C9H9N3O2 [P-1] by ML-r2SCAN+rVV10 -> electron effective mass 6.1 electron masses